All values below are estimates from a machine-learned model of what the named method would give, not calculations or measurements. Some random noise has been added.

Next is an overlayer of Co (0001) on WO₃ (001) with H at a dose of 4.6e14 cm^-2 at the buried interface (remark: not checked against measurements), where surrogate DFT (r2SCAN) puts the relaxed separation work (lower of the values for leaving the impurity on the film or on the substrate) at 0.8 J m⁻².
The predicted association energy (> 0 is attractive) for neutral defects for the bromine-aluminum pair (BrO–AlMg) in magnesium monoxide, using surrogate hybrid DFT (HSE06), is 0.7 eV.
Going by surrogate DFT (r2SCAN), the segregation energy per dopant atom for the Hf interstitial at the Ge (001) face beneath a layer of a-PrYO₃ (remark: an idealized interface; a learned potential made the glass) should be -4.6 eV.
The table lists the surrogate hybrid DFT (HSE06) E_b for neutral defects (> 0 is attractive) for the V_Sc-S_O associate in cubic scandium oxide (Ia-3) as 3.3 eV.
We report the surrogate hybrid DFT (HSE06) sequential binding energy (energy with which the preformed neutral cluster holds one further neutral interstitial) for the defect in Si-I made by adding an interstitial vanadium atom to a vacancy whose nearest neighbours include four Ge as about 3.0 eV.
In surrogate hybrid DFT (HSE06), the vacancy-dopant cluster binding energy (amount by which the neutral cluster lies below all its isolated neutral parts) associated with the dopant-decorated vacancy BeGa3V in diamond-cubic Ge (Fd-3m) is 2.5 eV.
Result for In substituting for Si complexed with an interstitial Cr atom in zinc-blende Si₀.₅Ge₀.₅ (an ordered alloy), surrogate hybrid DFT (HSE06) level, binding energy for neutral defects (positive means attraction): about 1.3 eV.
In surrogate r2SCAN+rVV10, the separation energy per unit area (after relaxation, impurity kept on the side that minimizes the energy) associated with the W (110)/WSi₂ (110) interface with an amount of N equivalent to 0.95 ML (remark: this method has passed no lab check, and failed one on pairs that react) is 2.57 J m⁻².
The surrogate hybrid DFT (HSE06) data give the E_b for neutral pair from neutral constituents (energy cost of separating the pair) for the Br_Si–Sr_Si center in zinc-blende SiGe (an ordered alloy) as about 1.9 eV.
The value we adopt for the surrogate hybrid DFT (HSE06) binding energy (cost of moving the two defects far apart, all species neutral) of substitutional Re on the Mo site paired with the Se vacancy at nearest-neighbour distance in 1L-MoSe₂ is 1.28 eV.
When the Te_Si substitutional defect at the junction of TiPt₃ and Si (110) (remark: an idealized interface) is treated with surrogate DFT (r2SCAN), the dopant segregation energy (positive if the dopant prefers the semiconductor interior to every interface site) is -2.5 eV.
